Surrogate-model predictions for real and hypothetical materials (not simulated directly)

Calculations on the interface between crystalline HfSi and a-Al2O3 with ML-r2SCAN (remark: a learned potential made the glass) yield a unrelaxed work of separation of 2.01 J/m².
Calculations on a film of PtSn2 (110) on AlInN2 (010) [wurtzite (10-10)] with ML-r²SCAN+rVV10 with HSE06 band edges (remark: this method failed a lab check) yield an electron barrier of 0.70 eV.
With ML-r2SCAN, we obtain for the interface between crystalline AlTa and a-ZrO2, with 2 O/nm² at the interface (remark: a learned potential made the glass; this method failed a lab check) an effective work function of 3.74 eV.
With ML-r²SCAN+rVV10, we obtain for AgLaSe4Sn2 (space group P2/m, monoclinic) a hole mass of 0.305 m_e.
Calculations on RuSiW(1 1 1) (space group Pnma, orthorhombic) with ML-r2SCAN yield a work function of 4.61 eV.
With ML-r2SCAN, we obtain for Li10Rh2H7 (space group P3m1) a shear modulus of 28.7 GPa.
Calculations on MnSiTi(2 1 0) (space group Pnma, orthorhombic) with ML-r2SCAN yield a surface energy of 2.02 J/m².
With ML-r²SCAN+rVV10, we obtain for Br6Cs3InRb2(0 0 1) (space group C2/m, monoclinic) an ionization potential of 4.69 eV.
Calculations on Ag2GaInSeTe3 (space group P1, triclinic) with ML-r²SCAN+rVV10 yield a predicted band gap of 0.72 eV.
With ML-r2SCAN, we obtain for Al10Ca7Ni3Zn(2 0 -3) (space group P21, monoclinic) a work function of 3.29 eV.
Calculations on Ag4HfS4(3 2 1) (space group I-42m, tetragonal) with ML-r²SCAN+rVV10 yield an ionization potential of 5.83 eV.
Calculations on B6Mg4O13 (space group I-43m, cubic) with ML-r2SCAN (remark: without LO-TO splitting) yield a highest zone-center phonon frequency of 1116 cm⁻¹.
Calculations on B4Ga2Ni3 (space group R3m, rhombohedral) with ML-PBEsol yield a formation energy of -0.20 eV per atom.
With ML-r²SCAN+rVV10, we obtain for CdSe3Zr (space group P21/m, monoclinic) (remark: without LO-TO splitting) a highest zone-center phonon frequency of 246 cm⁻¹.
Calculations on Al6As6O21RaSr2 (space group P-1, triclinic) with ML-r2SCAN yield a hole mass of 12.7 m_e.
With ML-r2SCAN, we obtain for the (Ga_Al + Al_Ga) defect complex in AlGaO3 (space group C2/c, monoclinic) (charge: 0) an energy to exchange two nearby atoms of 0.16 eV.
Calculations on CoRh3Ta2 (space group Cmmm, orthorhombic) with ML-r2SCAN yield a plasma frequency of 3.38 eV.
With ML-r²SCAN+rVV10, we obtain for amorphous (Al2O3)0.399(TiO2)0.601 (remark: a learned potential made the glass) a Young's modulus of 145 GPa.
With ML-r2SCAN, we obtain for amorphous (SiO2)0.65(CaO)0.35 (remark: a learned potential made the glass) a static dielectric constant of 7.09.
Calculations on the In0.125Al0.3125Ga0.5625Sb–In0.25Ga0.75As0.375Sb0.625 heterointerface, strained to GaSb (110) with ML-HSE06 with spin–orbit coupling (remark: this method failed a lab check) yield a hole barrier from the first layer into the second of 0.08 eV.
With ML-r²SCAN with HSE06's shift, we obtain for amorphous (GeO2)0.791(ZrO2)0.139(In2O3)0.07 (remark: a learned potential made the glass; this method failed a lab check) a predicted Tauc gap of 4.38 eV.
Calculations on YMg2Au (space group Cmcm) with ML-r2SCAN yield a plasma frequency of 3.97 eV.
Calculations on InNi6Te2(1 0 3) (space group I4mm, tetragonal) with ML-r2SCAN yield a work function of 4.42 eV.
With an ML model of a dielectric-dependent hybrid with spin–orbit coupling, we obtain for the SrTi0.25Ge0.75O3–KTaO3 heterointerface, strained to KTaO3 (001) (remark: this method failed a lab check) a hole barrier from the first layer into the second of 0.41 eV.
With ML-r2SCAN, we obtain for CsEuCr2O8 (space group P-3m1) a formation energy of -2.29 eV per atom.
Calculations on amorphous Ga14Te49Se37 with an ML model of a learned potential yield a density of 5.17 g/cm³.
With ML-r2SCAN, we obtain for amorphous (TiO2)0.84(SiO2)0.096(Ta2O5)0.037(Sc2O3)0.027 (remark: a learned potential made the glass) a formation energy of -2.81 eV/atom.
Calculations on GeTe2Yb4 (space group I-42d, tetragonal) with ML-r2SCAN yield a predicted band gap of 0.00 eV.
With ML-r²SCAN+rVV10, we obtain for Fddd TiSi2(010) on P63mc InN(11-20) (remark: this method failed a lab check) a work of separation of 2.47 J/m².
With ML-r²SCAN+rVV10 with HSE06 band edges, we obtain for Cmc21 SrBi2Ta2O9(100) on I4/mmm Sr2TiO4(001) a valence offset (film less substrate) of -0.17 eV.
Calculations on amorphous Ga6Ge15Se61S18 with ML-r²SCAN+D3 (remark: a learned potential made the glass) yield a predicted gap without tail states of 1.69 eV.
Calculations on H15IrPd2Tm6Zn2 (space group P4/mbm, tetragonal) with ML-r2SCAN (remark: without LO-TO splitting) yield a highest zone-center phonon frequency of 1803 cm⁻¹.